Machine-learning estimates for materials that may not exist

## K2HgSnSe4 [No. 121], at 300 K
ML-DFT (r2SCAN) results
lattice thermal diffusivity: 0.5 mm²/s

## La3AlAg3As2 [Fmmm]
ML-DFT (r2SCAN) results
elastic constant (C13): 53 GPa

## Sc2NiAl3 [No. 25]
ML-DFT (r2SCAN) results
elastic constant (C11): 186 GPa

## Ba14HfZr2NbNi [No. 38]
ML-DFT (r2SCAN) results
volume: 48 Å³/atom

## SrHfCo2B2RuPt2 [No. 28]
ML-DFT (r2SCAN) results
magnetisation: 0.00 T

## LaCrO3(100) (Pnma)/InSiTe3(0001) (P-31m) heterointerface
ML-r2SCAN+rVV10 with HSE06 band edges results
conduction offset (film less substrate): 2.6 eV

## Ba2CaSbAs [Cmc21]
ML-r2SCAN+rVV10 and r2SCAN results
mean longitudinal polar phonon: 17 meV

## Hf2Pd2Cu2MgAl [P-4m2]
ML-DFT (r2SCAN) results
wavelength (dip in reflectance): 442 nm